{"formula": "C10H18CdO5", "sg": "No. 2", "xc": "ML-r2SCAN+SOC", "r2SCAN gap with the coupling [eV]": 4.87}